# ML estimates for possibly hypothetical materials

Task: estimate the ML-r²SCAN with HSE06 band edges result for Si(001) with a RhPb2 overlayer, with segregated B (remark: this method failed a lab check).
Answer: electron injection barrier 0.7 eV

Task: estimate the ML-r²SCAN with HSE06 band edges result for Si(110) with a Sc3In overlayer, with segregated Ir (remark: this method failed a lab check).
Answer: electron injection barrier 0.4 eV